Estimated by a model fitted to DFT

crystal; theory; remark; work of separation (WoS) [J m⁻²]
monoclinic Pt₃Si(10-1) with a rhombohedral LaCuO₃(10-14) overlayer; ML-estimated r²SCAN+rVV10; -; 2.58
orthorhombic TaNi₃(010) with an orthorhombic TaB(001) overlayer; ML-estimated r²SCAN+rVV10; -; 5.4
P21/m MoTe2(001) on I4/mmm Pt2Si(101); ML-estimated r²SCAN+rVV10; -; 0.92
tetragonal AlInP₂(100) [zincblende (110)] with a hexagonal Zr₅Si₃(10-10) overlayer; ML-estimated r²SCAN+rVV10; this method failed a lab check: work of separation; 2.57